ML-r2SCAN+rVV10 predicts that monoclinic SrZn2Te3 (Cc) has a mean κ_lat at 300 K with no phonon–isotope scattering (r2SCAN phonon BTE) of 0.65 W m-1 K-1.
ML-r2SCAN+U predicts that monoclinic La2CoZrSe6 (P2_1/c) (for T = 300 K) has an isotopically pure κph of 1.16 W m-1 K-1.
ML-r2SCAN+rVV10 predicts that rhombohedral KTbTe2 (R-3m) (for T = 300 K) has an isotopically pure κph of 3.14 W m-1 K-1.
ML-r2SCAN+rVV10 predicts that BaAgSbSe3 (Cmcm) (at 300 K) has an isotopically pure κph of 0.79 W m-1 K-1.
ML-r2SCAN meta-GGA predicts that rhombohedral Cr3O4 (R-3) (for T = 300 K) has an isotopically pure κph of 24.1 W m-1 K-1.
ML-r2SCAN+rVV10 gives tetragonal Ca3Gd2O6 (I4/mmm) a mean κ_lat at 300 K with no phonon–isotope scattering (r2SCAN phonon BTE) of 2.51 W m-1 K-1.
ML-r2SCAN+rVV10 gives orthorhombic Ba2MgHfS5 (Cmc2_1) (for T = 300 K) an isotopically pure κph of 1.77 W m-1 K-1.
ML-r2SCAN meta-GGA predicts that hexagonal Mg3CdCu4O8 (P-6m2) has a mean κ_lat at 300 K with no phonon–isotope scattering (r2SCAN phonon BTE) of 12.5 W m-1 K-1.
ML-r2SCAN+rVV10 gives rhombohedral ZnAlPSe (R3m) a mean κ_lat at 300 K with no phonon–isotope scattering (r2SCAN phonon BTE) of 24.9 W m-1 K-1.
ML-r2SCAN+rVV10 predicts that rhombohedral Ba3CeVS6 (R-3c) has a mean κ_lat at 300 K with no phonon–isotope scattering (r2SCAN phonon BTE) of 2.32 W m-1 K-1.
ML-r2SCAN meta-GGA gives Ca2SbH (P4/nmm) (at 300 K) an isotopically pure κph of 4.7 W m-1 K-1.
ML-r2SCAN meta-GGA predicts that trigonal Ag2PdP2O7 (P-3m1) (for T = 300 K) has an isotopically pure κph of 1.10 W m-1 K-1.
ML-r2SCAN+rVV10 gives AgPSe3 (P21/c) (temperature: 300) a mean κ_lat at 300 K with no phonon–isotope scattering (r2SCAN phonon BTE) of 0.43 W m-1 K-1.
ML-r2SCAN meta-GGA gives orthorhombic Tm4SiO8 (Cmcm) (temperature: 300) a mean κ_lat at 300 K with no phonon–isotope scattering (r2SCAN phonon BTE) of 3.7 W m-1 K-1.
ML-r2SCAN+rVV10 gives SnBi3S3Cl2F5 (P1) (at 300 K) an isotopically pure κph of 1.09 W m-1 K-1.
ML-r2SCAN meta-GGA gives rhombohedral Ca6Mg3Zr2Ru3O19 (R3) a mean κ_lat at 300 K with no phonon–isotope scattering (r2SCAN phonon BTE) of 3.3 W m-1 K-1.
ML-r2SCAN+rVV10 predicts that Mo3WO12 (P21/m) (at 300 K) has an isotopically pure κph of 5.7 W m-1 K-1.
ML-r2SCAN meta-GGA predicts that rhombohedral LaOI (R-3m) (for T = 300 K) has an isotopically pure κph of 5.4 W m-1 K-1.
ML-r2SCAN+rVV10 gives LiCuMgSnSe4 (I-4) (at 300 K) an isotopically pure κph of 4.9 W m-1 K-1.
ML-r2SCAN+U predicts that triclinic Li2ZnMo2O8 (P1) (for T = 300 K) has an isotopically pure κph of 1.49 W m-1 K-1.
ML-r2SCAN+rVV10 predicts that Hg2SiSe4 (Pmma) has a mean κ_lat at 300 K with no phonon–isotope scattering (r2SCAN phonon BTE) of 0.61 W m-1 K-1.
ML-r2SCAN meta-GGA predicts that monoclinic Sr7Cu4Tc6O21 (C2/m) (temperature: 300) has a mean κ_lat at 300 K with no phonon–isotope scattering (r2SCAN phonon BTE) of 2.27 W m-1 K-1.
ML-r2SCAN meta-GGA gives monoclinic CdZn2S3 (Cc) a mean κ_lat at 300 K with no phonon–isotope scattering (r2SCAN phonon BTE) of 10.6 W m-1 K-1.
ML-r2SCAN meta-GGA gives monoclinic LaSc3O6 (Pc) (for T = 300 K) an isotopically pure κph of 2.87 W m-1 K-1.
ML-r2SCAN meta-GGA predicts that hexagonal Ba5V3O12Br (P6_3/m) (for T = 300 K) has an isotopically pure κph of 1.03 W m-1 K-1.
ML-r2SCAN meta-GGA predicts that monoclinic Rb4YSc3PtS9 (C2/c) has a mean κ_lat at 300 K with no phonon–isotope scattering (r2SCAN phonon BTE) of 1.54 W m-1 K-1.
ML-r2SCAN meta-GGA predicts that InSnSbO6 (P42nm) (temperature: 300) has a mean κ_lat at 300 K with no phonon–isotope scattering (r2SCAN phonon BTE) of 25.6 W m-1 K-1.
ML-r2SCAN+U gives orthorhombic Ca2CrO4Cl (Pbcm) (for T = 300 K) an isotopically pure κph of 2.34 W m-1 K-1.
ML-r2SCAN meta-GGA predicts that orthorhombic MgScRhO4 (Imma) (for T = 300 K) has an isotopically pure κph of 34 W m-1 K-1.
ML-r2SCAN meta-GGA gives monoclinic Ta2VN5 (Pm) (for T = 300 K) an isotopically pure κph of 12.8 W m-1 K-1.
ML-r2SCAN meta-GGA gives rhombohedral AgRhO2 (R-3m) (for T = 300 K) an isotopically pure κph of 63 W m-1 K-1.
ML-r2SCAN meta-GGA predicts that trigonal Sr2Zn2O2TeS (P3m1) (for T = 300 K) has an isotopically pure κph of 4.2 W m-1 K-1.